These calculated values have been blurred a little, so none is exact

A Lu–vacancy defect pair (Lu_Hf–Vac_O) in monoclinic hafnium oxide was studied in approximate HSE, where its transition level above valence band (-1/-2) equals 5.15 eV.